Machine-learning estimates for known or invented materials

At the ML-r²SCAN level, Nb in the Au matrix (T = 550 K) shows a grain boundary segregation free energy of -0.20 eV. According to ML-r²SCAN, W in the Pt matrix (T = 500 K) has a grain boundary segregation free energy of -0.04 eV.